## amorphous P54Mo33Ga13
ML-r2SCAN results
remark: a learned potential made the glass
density (d): 6.05 g/cc

## hexagonal Li₂ScPt₃(11-21) [P6/mmm, hexagonal]
ML-r2SCAN results
vacuum work function: 3.95 eV